ML estimates for materials that may not exist

At the ML model of a dielectric-dependent hybrid+SOC level, the junction between β-Al0.5In0.25Ga1.25O3 and β-Ga1.25Al0.75O3, pseudomorphic on β-AlGaO3(001) (remark: this method failed a lab check) shows an electron barrier from β-Al0.5In0.25Ga1.25O3 into β-Al0.75Ga1.25O3 of 0.55 eV.